Estimates from a network trained on simulations for possibly hypothetical materials (not calculations)

* titanium tin oxide Ti₃Sn₇O₂₀ in Cmmm, F_O, in the growth that favours it most: ML-r2SCAN with HSE06 band edges (remark: further charges may be stable) formation energy (E_F = E_g/2) -0.72 eV
* indium arsenide InAs in P6₃mc, Agᵢ: an ML model of the study of a defect (r2SCAN+rVV10, against HSE06's band edges) (remark: further charges may be stable) defect formation energy E_f (E_F at midgap, most favorable chemical potentials) 0.84 eV
* indium aluminum antimonide In₃AlSb₄ in P4̄3m, Fe_In, in the growth that favours it most: ML-r2SCAN+rVV10 with HSE06 band edges (remark: further charges may be stable) formation energy (E_F = E_g/2) 1.38 eV
* strontium tin oxide Sr₂SnO₄ in Pbam, Srᵢ, in the growth that favours it most: ML-r2SCAN with HSE06 band edges (remark: further charges may be stable) formation energy (E_F = E_g/2) 2.67 eV